Surrogate-model predictions

compound	functional	interfacial work of separation [J/m2]
ZrRh3(110)/W5Si3(110)	ML-estimated r2SCAN+rVV10	4.88